Machine-learning estimates, not calculations

Calculations on the cubic LaPb3 (110)/monoclinic Cu6Sn5 (100) interface with ML-predicted r²SCAN+rVV10 yield a work of separation W_sep of 1.57 J/m².

Calculations on the hexagonal Co (10-11)/rhombohedral Sb (0001) interface with ML-predicted r²SCAN+rVV10 yield a work of separation W_sep of 1.54 J/m².

Calculations on the orthorhombic CaAg (111)/monoclinic Ga2O3 (100) interface with ML-predicted r²SCAN+rVV10 (remark: this method failed a lab check: work of separation) yield a work of separation W_sep of 1.09 J/m².

Calculations on a Pt (001) coating on Hf-terminated SrHfO3 (101) (orthorhombic perovskite structure) with ML-predicted r²SCAN+rVV10 (remark: this method failed a lab check: a work of adhesion's change between two substrates) yield a work of separation W_sep of 1.75 J/m².

Calculations on Fd-3m MgCu2(111) on P63/mmc V2AlC(0001) with ML-predicted r²SCAN+rVV10 yield a work of separation W_sep of 4.35 J/m².

With ML-predicted r²SCAN+rVV10, we obtain for the trigonal Ag2F (10-10)/cubic ThGe (100) interface a work of separation W_sep of 2.23 J/m².

Calculations on the tetragonal MnPd (110)/cubic Ag (110) interface with ML-predicted r²SCAN+rVV10 yield a work of separation W_sep of 2.38 J/m².

Calculations on the rhombohedral Bi3Se4 (0001)/orthorhombic Ni3B (010) interface with ML-predicted r²SCAN+rVV10 yield a work of separation W_sep of 2.31 J/m².

Calculations on the cubic NiAl (111)/cubic Rh (111) interface with ML-predicted r²SCAN+rVV10 yield a work of separation W_sep of 4.36 J/m².

Calculations on the tetragonal MoSi2 (001)/hexagonal LaCu2 (10-10) interface with ML-predicted r²SCAN+rVV10 yield a work of separation W_sep of 3.24 J/m².

With ML-predicted r²SCAN+rVV10, we obtain for the cubic Cu (100)/hexagonal Ti2GaN (0001) interface a work of separation W_sep of 4.53 J/m².

With ML-predicted r²SCAN+rVV10, we obtain for the tetragonal MoO2 (100)/monoclinic SnNb2O6 (100) interface (remark: this method failed a lab check: work of separation) a work of separation W_sep of 0.59 J/m².